# Output of a DFT surrogate for known or invented materials

When Ca2GaP in P21/m is calculated with ML-DFT (r2SCAN), the mass per unit volume is 3.0 g/cm^3.
We ran ML-DFT (r2SCAN) on trigonal BaCuNiCl6 in P312, no. 149 and found that its estimated bandgap volume deformation potential αV is 1.0 eV.
We ran ML-DFT (r2SCAN) on orthorhombic Cd2TiO4 in Imma, no. 74 and found that its width of the widest forbidden frequency range between phonon bands is 5 cm⁻¹.
When tetragonal ErV2Ga4 in I4/mmm, no. 139 is calculated with ML-DFT (r2SCAN), the bulk modulus −V(∂P/∂V) is 107 GPa.